Within ML-r2SCAN+rVV10 with HSE06 band edges, ZrO2 (111) (P21/c) on CaMg2Bi2 (10-11) (P-3m1) is found to have a valence offset (film less substrate) of -4.84 eV.
Within ML-r2SCAN+rVV10 with HSE06 band edges, ZnGa2S4 (100) (I-4) on MoO3 (100) (Pnma), coincidence cell 2 is found to have a valence offset (film less substrate) of 1.54 eV.